Neither calculated nor measured, every value below is a machine-learned model's estimate of what the named method would find. Some random noise has been added.

For an interstitial B atom at the interface between WGe2 (MoSi2 type) and Si(001) (remark: an idealized interface), the segregation energy (best interface site versus semiconductor bulk, negative values favour pile-up) at the ML-r2SCAN level of theory is -3.9 eV.
The interfacial dopant segregation energy that ML-r2SCAN assigns to an interface between HfGe and Si(110) containing a single B atom replacing Si (remark: an idealized interface) is about -1.5 eV.
In the ML-r2SCAN description of Nb3Ge on Si(001) with Sn on a host lattice site at the interface (remark: an idealized interface), the segregation energy per atom (most stable interface position minus a position inside the semiconductor) is -0.6 eV.
Turning to the Zn interstitial at the plane of contact between Ni3Ge and Ge(111) (remark: an idealized interface), the ML-r2SCAN interfacial segregation energy amounts to -2.1 eV.
In this work, the best-site segregation energy (interface minus semiconductor interior) for an interface between C49-TiSi2 and SiGe(001) containing a single Cu interstitial (remark: an idealized interface) at the ML-r2SCAN level is -1.94 eV.
For the segregation energy (energy change on moving the dopant from inside the semiconductor to its most stable interface site) of an extra Pt atom between lattice sites at the interface that Ge(110) forms with Ru2Si (remark: an idealized interface), ML-r2SCAN yields about -2.2 eV.
If ML-r2SCAN is used for one Al atom in an interstitial position sitting between the Nb film and the Si(110) surface (remark: an idealized interface), the resulting segregation energy (dopant energy at the best interface site minus that inside the semiconductor) is -2.3 eV.
